Surrogate-model predictions

surrogate HSE06 run on polar orthorhombic HfO2, As_Hf-N_O complex finished: binding energy of the neutral pair = 2.9 eV
ML-HSE06 run on h-BN, one Ag atom in place of a host B atom as a nearest neighbour of H at an interstitial site finished: binding energy (positive if they attract) (Ag_B(0) + H_i(+1) → Ag_B–H_i(+1)) = 2.03 eV